Machine-learning estimates, not calculations

ML-predicted r2SCAN+rVV10 gives Na(110)/anti-rutile-structured Ti₂N(101) (remark: this method has passed no lab check, and failed one on pairs that react) a separation work of 1.1 J m⁻².

ML-predicted r2SCAN+rVV10 gives an YB₂(101̄0) [P6/mmm]/Fe₂B(101) [I4/mcm] junction an ideal work of separation (W_sep) of 5.6 J m⁻².

ML-predicted r2SCAN+rVV10 gives a Co₂MnSi(110) [Fm3̄m]/Ta₃B₂(100) [P4/mbm] junction an ideal work of separation (W_sep) of 4.3 J m⁻².

ML-predicted r2SCAN+rVV10 predicts that a Co₂AlSi₂(0001) [P3̄m1]/Hf₅Te₄(110) [I4/m] junction has an ideal work of separation (W_sep) of 1.5 J m⁻².

ML-predicted r2SCAN+rVV10 gives a LuPd(111) [Pm3̄m]/Pt₃Te₄(0001) [R3̄m] junction an ideal work of separation (W_sep) of 1.7 J m⁻².

ML-predicted r2SCAN+rVV10 gives a HoTe(100) [Fm3̄m]/AlP(100) [F4̄3m] junction (remark: this method failed a lab check: work of separation) an ideal work of separation (W_sep) of 1.2 J m⁻².

ML-predicted r2SCAN+rVV10 gives Sr(111)/TaN(110) (rock salt type) (remark: this method has passed no lab check, and failed one on pairs that react) a separation work of 2.5 J m⁻².

ML-predicted r2SCAN+rVV10 gives a BaO₂(110) [I4/mmm]/GeTe(100) [Fm3̄m] junction an ideal work of separation (W_sep) of 0.5 J m⁻².

ML-predicted r2SCAN+rVV10 gives a MgTe(112̄0) [P6₃mc]/RbSmS₂(0001) [R3̄m] junction an ideal work of separation (W_sep) of 0.2 J m⁻².

ML-predicted r2SCAN+rVV10 gives a HfRu(110) [Pm3̄m]/Rb₃AuO(110) [Pm3̄m] junction (remark: this method failed a lab check: work of separation) an ideal work of separation (W_sep) of 1.5 J m⁻².

ML-predicted r2SCAN+rVV10 gives a MoP(0001) [P6̄m2]/CeO₂(110) [Fm3̄m] junction (remark: this method failed a lab check: work of separation) an ideal work of separation (W_sep) of 2.4 J m⁻².

ML-predicted r2SCAN+rVV10 gives In(101) on Li3PO4(110) (lithiophosphate structure) (remark: this method failed a lab check: a work of adhesion's change between two substrates) a separation work of 0.3 J m⁻².

ML-predicted r2SCAN+rVV10 predicts that a Ti₃AlC(111) [Pm3̄m]/Cu(100) [Fm3̄m] junction has an ideal work of separation (W_sep) of 3.9 J m⁻².

ML-predicted r2SCAN+rVV10 predicts that a CuAu₃(100) [Pm3̄m]/RuO₂(100) [P4₂/mnm] junction has an ideal work of separation (W_sep) of 1.7 J m⁻².

ML-predicted r2SCAN+rVV10 predicts that a Pt(100) [Fm3̄m]/TiO(001) [C2/m] junction has an ideal work of separation (W_sep) of 4.4 J m⁻².

ML-predicted r2SCAN+rVV10 predicts that a Cr₂AlC(0001) [P6₃/mmc]/Nb₅Se₄(110) [I4/m] junction has an ideal work of separation (W_sep) of 2.6 J m⁻².

ML-predicted r2SCAN+rVV10 gives Pm-3m TiRe(110) on Im-3 CoSb3(110) (remark: this method failed a lab check: work of separation) an ideal work of separation (W_sep) of 3.5 J m⁻².

ML-predicted r2SCAN+rVV10 gives a NdZn(110) [Pm3̄m]/NaRhO₂(101̄4) [R3̄m] junction (remark: this method failed a lab check: work of separation) an ideal work of separation (W_sep) of 2.6 J m⁻².

ML-predicted r2SCAN+rVV10 gives a TbAs(100) [Fm3̄m]/PbS(110) [Fm3̄m] junction (remark: this method failed a lab check: work of separation) an ideal work of separation (W_sep) of 0.8 J m⁻².

ML-predicted r2SCAN+rVV10 gives P63/m Nb3S4(10-10) on R-3c AlF3(01-12) (remark: this method failed a lab check: work of separation) an ideal work of separation (W_sep) of 0.7 J m⁻².

ML-predicted r2SCAN+rVV10 predicts that a FeNi(100) [P4/mmm]/AlN(101̄0) [P6₃mc] junction (remark: this method failed a lab check: work of separation) has an ideal work of separation (W_sep) of 2.2 J m⁻².

ML-predicted r2SCAN+rVV10 predicts that a V₃Ge(100) [Pm3̄n]/Re(101̄0) [P6₃/mmc] junction has an ideal work of separation (W_sep) of 4.8 J m⁻².

ML-predicted r2SCAN+rVV10 predicts that a WTe₂(001) [Pmn2₁]/KLaS₂(101̄4) [R3̄m] junction (remark: this method failed a lab check: work of separation) has an ideal work of separation (W_sep) of 0.4 J m⁻².

ML-predicted r2SCAN+rVV10 gives Ti(0001)/rhombohedral perovskite-structured LaAlO₃(101̄4) (remark: this method failed a lab check: a work of adhesion's change between two substrates) a separation work of 2.6 J m⁻².